Estimates, from a fitted model

Table. ML-estimated band-gap energy [eV].
HfCuKSe3, 1.11
Pb0.9Sn0.1S, 0.51
Zn0.94Fe0.01Cr0.05O0.95Se0.05, 3.08
AgK3TeS9, 2.24
AlBa4N3O, 1.51
Mo0.98Nb0.02S2 [No. 194], 1.82
Cr2HgGeSe6, 0.86
In1.87Sn0.13O3, 3.71